a-Sb25As16Se39Te20
functional: ML-r²SCAN+D3
remark: a learned potential made the glass
predicted gap without tail states: 1.3 eV

amorphous 34.4Y2O3–40SiO2–16.8Ta2O5–8.8Al2O3 (mol%)
functional: ML-r²SCAN
remark: a learned potential made the glass
predicted gap with tail states: 4.2 eV

a-As8Ge8Sb9Te75
functional: ML-HSE06
remark: a learned potential made the glass
predicted gap without tail states: 1.2 eV

amorphous Sb19Si65Te16
functional: ML-r²SCAN+D3
remark: a learned potential made the glass
predicted gap without tail states: 1.3 eV

a-Si0.9Al0.1O1.394N0.371
functional: ML-r²SCAN
remark: a learned potential made the glass
predicted gap with tail states: 4.1 eV

amorphous 83.2GeO2–5.9Y2O3–8.6TiO2–2.2La2O3 (mol%)
functional: ML-r²SCAN
remark: a learned potential made the glass
predicted gap with tail states: 3.6 eV

a-As32Ga18Se35Te15
functional: ML-r²SCAN+D3
remark: a learned potential made the glass
predicted gap without tail states: 1.4 eV

amorphous 41.4Al2O3–43.8SiO2–14.8Ta2O5 (mol%)
functional: ML-r²SCAN
remark: a learned potential made the glass
predicted gap with tail states: 3.9 eV

melt-quenched amorphous Al0.52Si0.4Y0.08OxNy (N/(N+O) = 0.12)
functional: ML-HSE06
remark: a learned potential made the glass
predicted gap with tail states: 4.8 eV

amorphous As40Si10Se20S30
functional: ML-r²SCAN+D3
remark: a learned potential made the glass
predicted gap without tail states: 1.9 eV

amorphous As27Te46S27
functional: ML-r²SCAN+D3
remark: a learned potential made the glass
predicted gap without tail states: 1.2 eV

amorphous 84.4SiO2–12.7Al2O3–2.9Ta2O5 (mol%)
functional: ML-r²SCAN
remark: a learned potential made the glass
predicted gap with tail states: 4.4 eV